Machine-learning estimates, not calculations

P63/mmc CrSb(10-10) on Pnma SrSnO3(001) / ML-estimated r²SCAN+rVV10 (remark: this method failed a lab check: work of separation) / work of separation 1.73 J/m²
NbAs(103) (I4₁md)/LaMg₃(110) (Fm3̄m) interface / ML-estimated r²SCAN+rVV10 / work of separation 2.26 J/m²
P21/m MoTe2(001) on Fm-3m DyH2(110) / ML-estimated r²SCAN+rVV10 / work of separation 0.98 J/m²
CuS(0001) (P6₃/mmc)/NbSi₂(0001) (P6₂22) interface / ML-estimated r²SCAN+rVV10 / work of separation 2.13 J/m²
MoSi₂(101) (I4/mmm)/K(110) (Im3̄m) interface / ML-estimated r²SCAN+rVV10 / work of separation 1.24 J/m²
HfMo₂(110) (Fd3̄m)/ZnTiO₃(101̄4) (R3̄) interface / ML-estimated r²SCAN+rVV10 (remark: this method failed a lab check: work of separation) / work of separation 3.2 J/m²
Pm-3m CsCl(110) on P-4m2 InGaP2(112) [zincblende (110)] / ML-estimated r²SCAN+rVV10 / work of separation 0.39 J/m²
WC(101̄0) (P6̄m2)/NaHoS₂(101̄4) (R3̄m) interface / ML-estimated r²SCAN+rVV10 (remark: this method failed a lab check: work of separation) / work of separation 1.02 J/m²
Rh(111) (Fm3̄m)/ScPt₃(111) (Pm3̄m) interface / ML-estimated r²SCAN+rVV10 / work of separation 4.22 J/m²
ErAs(100) (Fm3̄m)/BiOCl(001) (P4/nmm) interface / ML-estimated r²SCAN+rVV10 (remark: this method failed a lab check: work of separation) / work of separation 0.69 J/m²
TaB(111) (Cmcm)/MgPd(110) (Pm3̄m) interface / ML-estimated r²SCAN+rVV10 / work of separation 3.14 J/m²
PtSn₂(110) (Fm3̄m)/La(111) (Fm3̄m) interface / ML-estimated r²SCAN+rVV10 / work of separation 2.4 J/m²
MoSi₂(001) (I4/mmm)/MnTe(101̄0) (P6₃/mmc) interface / ML-estimated r²SCAN+rVV10 (remark: this method failed a lab check: work of separation) / work of separation 0.94 J/m²
ScGe(001) (Cmcm)/HgCdTe₂(100) (P4̄m2) [zincblende (110)] interface / ML-estimated r²SCAN+rVV10 (remark: this method failed a lab check: work of separation) / work of separation 1.05 J/m²
Be(0001) (P6₃/mmc)/TiGa₃(101) (I4/mmm) interface / ML-estimated r²SCAN+rVV10 / work of separation 2.87 J/m²
Co₂Si(001) (Pnma)/Tm(0001) (P6₃/mmc) interface / ML-estimated r²SCAN+rVV10 / work of separation 4.03 J/m²
LaPd₃(100) (Pm3̄m)/ScF₃(110) (Pm3̄m) interface / ML-estimated r²SCAN+rVV10 (remark: this method failed a lab check: work of separation) / work of separation 0.81 J/m²
PtCoO₂(011̄2) (R3̄m)/In(110) (I4/mmm) interface / ML-estimated r²SCAN+rVV10 / work of separation 1.64 J/m²
NiB(010) (Cmcm)/NbIr(110) (P4/mmm) interface / ML-estimated r²SCAN+rVV10 / work of separation 4.31 J/m²
Y₂C(101̄4) (R3̄m)/Ta₂B(001) (I4/mcm) interface / ML-estimated r²SCAN+rVV10 / work of separation 2.71 J/m²
Ir(111) (Fm3̄m)/BaZnOS(010) (Cmcm) interface / ML-estimated r²SCAN+rVV10 (remark: this method failed a lab check: work of separation) / work of separation 1.42 J/m²
ZrNi₃(0001) (P6₃/mmc)/FeGa₃(111) (P4₂/mnm) interface / ML-estimated r²SCAN+rVV10 (remark: this method failed a lab check: work of separation) / work of separation 3.21 J/m²
I41/amd TbPO4(110) on Pnma SnS(100) / ML-estimated r²SCAN+rVV10 / work of separation 0.34 J/m²
HoTl(100) (Pm3̄m)/PbTe(100) (Fm3̄m) interface / ML-estimated r²SCAN+rVV10 (remark: this method failed a lab check: work of separation) / work of separation 1.84 J/m²
NiSb₂(110) (Pnnm)/ZrB₂(112̄0) (P6/mmm) interface / ML-estimated r²SCAN+rVV10 / work of separation 3.08 J/m²
YAg(100) (Pm3̄m)/MgCu₂(100) (Fd3̄m) interface / ML-estimated r²SCAN+rVV10 / work of separation 2.82 J/m²
Ba₃SiO₅(112) (I4/mcm)/RbSmO₂(101̄4) (R3̄m) interface / ML-estimated r²SCAN+rVV10 / work of separation 0.59 J/m²
Pm-3m HfRu(110) on P31c Si3N4(10-10) / ML-estimated r²SCAN+rVV10 (remark: this method failed a lab check: work of separation) / work of separation 3.71 J/m²
Fm-3m Rh(100) on I4/mcm AgAuF4(110) / ML-estimated r²SCAN+rVV10 (remark: this method failed a lab check: work of separation) / work of separation 1.37 J/m²
CrSBr(001) (Pmmn)/BaZrO₃(110) (Pm3̄m) interface / ML-estimated r²SCAN+rVV10 / work of separation 0.3 J/m²
Ce(001) on CaWO4(112) (scheelite structure) / ML-estimated r²SCAN+rVV10 (remark: this method failed a lab check: a work of adhesion's change between two substrates) / work of separation 1.5 J/m²
SrHg(100) (Pm3̄m)/TaON(111) (P2₁/c) interface / ML-estimated r²SCAN+rVV10 (remark: this method failed a lab check: work of separation) / work of separation 1.66 J/m²